# A fitted model's guesses for known or invented materials

[ML-r2SCAN+D3] amorphous Ge31Si28S23Te18 (remark: a learned potential made the glass): formation energy = -0.07 eV/atom
[ML-r2SCAN+D3] glassy As23Sb9Se68 (at.%) (remark: a learned potential made the glass): formation energy = -0.03 eV/atom
[ML-r²SCAN] glassy Si0.61Y0.36Al0.03O1.25N0.37 (remark: a learned potential made the glass): formation energy = -2.78 eV/atom
[ML-r2SCAN+D3] glassy Si17Te35Se48 (at.%) (remark: a learned potential made the glass): formation energy = -0.15 eV/atom
[ML-r²SCAN] glassy Al2O3–MgO–SiO2–TiO2 (22.7 mol% Al2O3, 38 mol% MgO, 25.8 mol% SiO2, 13.5 mol% TiO2) (remark: a learned potential made the glass): formation energy = -3.03 eV/atom
[ML-r²SCAN] glassy Si0.73Sr0.27O1.26N0.31 (remark: a learned potential made the glass): formation energy = -2.62 eV/atom
[ML-r²SCAN] glassy Ta0.64Si0.36O1.57N0.5 (remark: a learned potential made the glass): formation energy = -2.39 eV/atom
[ML-r²SCAN] amorphous Sb69La20Sr7Ti4 oxide (remark: a learned potential made the glass): formation energy = -2.26 eV/atom
[ML-r²SCAN] glassy Si0.68Al0.19Ta0.13O1.77N0.13 (remark: a learned potential made the glass): formation energy = -2.77 eV/atom
[ML-r²SCAN] amorphous Si62Ta19Sr19 oxide (remark: a learned potential made the glass): formation energy = -3.02 eV/atom
[ML-r²SCAN] glassy SiO2–Sc2O3–MgO (80.4 mol% SiO2, 8.7 mol% Sc2O3, 10.9 mol% MgO) (remark: a learned potential made the glass): formation energy = -3.02 eV/atom
[ML-r2SCAN+D3] glassy Si13As27Te31Se29 (at.%) (remark: a learned potential made the glass): formation energy = -0.05 eV/atom
[ML-r²SCAN] glassy SiO2–Al2O3–Sc2O3 (67.5 mol% SiO2, 22.5 mol% Al2O3, 9.9 mol% Sc2O3) (remark: a learned potential made the glass): formation energy = -3.08 eV/atom
[ML-r2SCAN+D3] glassy Al13Ge37Se50 (at.%) (remark: a learned potential made the glass): formation energy = -0.32 eV/atom
[ML-r2SCAN+D3] amorphous Si23Se51Te26 (remark: a learned potential made the glass): formation energy = -0.21 eV/atom
[ML-r2SCAN+D3] amorphous S14Ge86 (remark: a learned potential made the glass): formation energy = -0.07 eV/atom